Calculated results with some random noise added

- α-quartz GeO2, substitutional Si on the Ge site immediately neighbouring a single Ge vacancy: approximate HSE06 (remark: Si_Ge–v_Ge(0) has rearranged away from the named sites; the host may rearrange around Si_Ge–v_Ge(0); the host may rearrange around Si_Ge–v_Ge(-2); Si_Ge–v_Ge can rearrange into a lower defect) transition level above valence band (0/-2) 3.82 eV
- diamond, complex of Si substituting for C and a C_i interstitial: approximate HSE06 binding energy (positive if they attract) (Si_C(0) + C_i(0) → Si_C–C_i(0)) 1.27 eV
- monoclinic Ga2O3, Si on the Ga site paired with the Ga vacancy: approximate HSE06 (remark: Si_Ga–v_Ga(+2) can rearrange into a lower defect; the host may rearrange around Si_Ga–v_Ga(+2); Si_Ga–v_Ga can rearrange into a lower defect; v_Ga(+1) can rearrange into a lower defect; the host may rearrange around v_Ga(+1); v_Ga can rearrange into a lower defect) complex binding energy for total charge +2 -0.17 eV
- silicon, Se_Si-Te_Si pair: approximate HSE06 binding energy, neutral complex from neutral partners 1.64 eV
- monoclinic HfO2 (space group P21/c), complex of a C_O substitution and a F_i interstitial: approximate HSE06 (remark: C_O–F_i(+5) can rearrange into a lower defect; C_O–F_i(+5) may not be converged; C_O–F_i(+4) can rearrange into a lower defect; C_O–F_i can rearrange into a lower defect) transition level above valence band (+5/+4) 1.34 eV
- MgO (space group Fm-3m), H interstitial and a vacant Mg site on neighbouring sites: approximate HSE06 stabilization energy of the pair in v_Mg(-2) + H_i(-1) → v_Mg–H_i(-3) -0.5 eV
- Y2O3 (space group Ia-3), interstitial Li diffusion, bixbyite, charge +1: approximate r2SCAN migration enthalpy (in all three dimensions) 1.41 eV
- m-ZrO2, C on O's site next to Cl on O's site: approximate HSE06 (remark: a level of C_O–Cl_O may be missing) binding energy (positive if they attract) (between neutral defects) 2.32 eV
- zinc-blende SiGe, single F interstitial directly beside a vacant Ge site, an ordered alloy: approximate HSE06 (remark: v_Ge–F_i(+1) can rearrange into a lower defect; v_Ge–F_i can rearrange into a lower defect) transition level above valence band (+1/-1) 0.49 eV
- CaF2 (space group Fm-3m), F vacancy adjacent to Y substituting for Ca: approximate HSE06 charge-neutral pair binding energy 0.98 eV
- wurtzite ZnO, substitutional S on the O site directly beside Mg occupying one Zn site: approximate HSE06 ε(+2/0) above the valence band maximum -0.26 eV
- cubic BN, B vacancy: approximate HSE06 -1/-2 level relative to the VBM 2.01 eV
- zinc-blende GaAs (space group F-43m), first-neighbour pair formed by a single As vacancy and Zn substituting for Ga: approximate HSE06 ε(+2/0) referenced to the valence band edge 0.15 eV
- 4H-SiC, S on C's site next to Sc on Si's site: approximate HSE06 charge-conserving binding energy for S_C(+2) + Sc_Si(-1) → S_C–Sc_Si(+1) 1.49 eV
- theta-Al2O3, first-neighbour pair formed by interstitial H and N occupying one O site: approximate HSE06 binding energy (positive if they attract) (N_O(-1) + H_i(-1) → N_O–H_i(-2)) -0.82 eV
- wurtzite GaN, nearest-neighbor pair of the N vacancy and Si replacing a Ga atom: approximate HSE06 fixed-charge binding energy (q = +2) -1.32 eV
- HfZrO4 (space group Pc), lanthanum substituting for hafnium next to a lanthanum atom occupying a zirconium site, an ordered alloy: approximate HSE06 (remark: the host may rearrange around La_Hf–La_Zr(+1)) +1/0 level relative to the VBM 0.7 eV
- orthorhombic Si2N2O, nitrogen vacancy beside fluorine replacing an oxygen atom: approximate HSE06 (remark: F_O–v_N(0) can rearrange into a lower defect; F_O–v_N can rearrange into a lower defect) ε(+2/0) − E_V 2.28 eV
- zinc-blende InP (space group F-43m), S at a site normally held by P immediately neighbouring a single N atom replacing P: approximate HSE06 E_B (neutral) -0.18 eV
- Ru (space group P63/mmc), Ge_Ru + V_Ru complex, hcp: approximate r2SCAN migration barrier (in all three dimensions) 2.19 eV
- wurtzite AlN (space group P63mc), complex of a Ca atom occupying an Al site and S on the N site: approximate HSE06 (remark: at or just beyond a band edge in HSE06) ε(0/-1) above the valence band maximum 5.19 eV
- zircon (ZrSiO4), Al substituting for Si directly beside interstitial H: approximate HSE06 stabilization energy of the pair in Al_Si(-1) + H_i(-1) → Al_Si–H_i(-2) -0.38 eV
- 2H-WS2, Ta on W's site next to a vacancy of S: approximate HSE06 Fermi-level-dependent binding energy at the valence band's top 0.22 eV
- LiTaO3 (space group R3c), C on the O site paired with a O vacancy [0], rhombohedral: approximate r2SCAN (remark: The lowest form's or the saddle's largest moves, in the smaller cell and then in HSE06, add up to over 0.8 Å, so HSE06's value is less sure) rate-limiting migration barrier (within the (0 0 1) plane) 2.11 eV
- bixbyite In2O3, Mg on the In sublattice with F at a site normally held by O as its nearest neighbour: approximate HSE06 binding energy for all-neutral constituents 2.4 eV
- hexagonal La2O3, H interstitial carrying total charge -1: approximate HSE06 migration barrier (within the (0 0 1) plane) 1.05 eV
- InGaZnO4 (space group P2/m), complex of the Sn_In substitutional defect and Zn occupying one Ga site at nearest-neighbour separation, an ordered alloy: approximate HSE06 location of ε(+1/0) above the valence band edge -0.14 eV
- rhombohedral LaAlO3 (space group R-3c), 1NN complex of Hf occupying one Al site with N substituting for O: approximate HSE06 (remark: Hf_Al–N_O(+4) has rearranged away from the named sites; Hf_Al–N_O(+4) may not be converged) transition level above valence band (+4/+2) 1.1 eV
- zinc-blende GaP, Si interstitial in charge state +2: approximate HSE06 migration energy (in all three dimensions) 1.55 eV